Estimates from a network trained on simulations for known or invented materials (not first-principles results).

| Formula | Method | Remark | Estimated optical band gap (Tauc) [eV] |
|---|---|---|---|
| amorphous Ge₂₄Si₄₄Se₃₂ (at.%) | ML-r²SCAN with HSE06's shift | a learned potential made the glass; this method failed a lab check | 1.2 |